ML estimates for possibly hypothetical materials

With ML-r2SCAN+rVV10 with HSE06 band edges, we obtain for ZrSe2 monolayer contacted by 1T-TaSe2 (remark: this method failed a lab check) an n-type barrier height of 0.26 eV.

With ML-r2SCAN+rVV10 with HSE06 band edges, we obtain for HfS2 monolayer contacted by Tl(10-10) (remark: this method failed a lab check) an n-type barrier height of 0.24 eV.

Calculations on monolayer Sb2Te3 on Mo(110) with ML-r2SCAN+rVV10 with HSE06 band edges (remark: this method failed a lab check) yield an n-type barrier height of -0.27 eV.

Calculations on MoS2 monolayer contacted by Re(0001) with ML-r2SCAN+rVV10 with HSE06 band edges (remark: this method failed a lab check) yield an n-type barrier height of 0.60 eV.

Calculations on BiOBr monolayer contacted by Cu(100) with ML-r2SCAN+rVV10 with HSE06 band edges (remark: this method failed a lab check) yield an n-type barrier height of -0.51 eV.

Calculations on ZrS2 monolayer contacted by Mo(110) with ML-r2SCAN+rVV10 with HSE06 band edges (remark: this method failed a lab check) yield an n-type barrier height of 0.55 eV.

Calculations on WS2 monolayer contacted by Ir(111) with ML-r2SCAN+rVV10 with HSE06 band edges (remark: this method failed a lab check) yield an n-type barrier height of 0.86 eV.

With ML-r2SCAN+rVV10 with HSE06 band edges, we obtain for monolayer ZrNCl on NiSi2(111) (remark: this method failed a lab check) an n-type barrier height of 0.25 eV.

With ML-r2SCAN+rVV10 with HSE06 band edges, we obtain for SnSe2 monolayer contacted by TiSe2 (remark: this method failed a lab check) an n-type barrier height of 0.40 eV.

Calculations on monolayer BiOBr on Al(110) with ML-r2SCAN+rVV10 with HSE06 band edges (remark: this method failed a lab check) yield an n-type barrier height of -0.51 eV.

Calculations on InSe monolayer contacted by Pd(111) with ML-r2SCAN+rVV10 with HSE06 band edges (remark: this method failed a lab check) yield an n-type barrier height of 0.65 eV.

Calculations on monolayer phosphorene on Co(10-10) with ML-r2SCAN+rVV10 with HSE06 band edges (remark: this method failed a lab check) yield an n-type barrier height of 0.61 eV.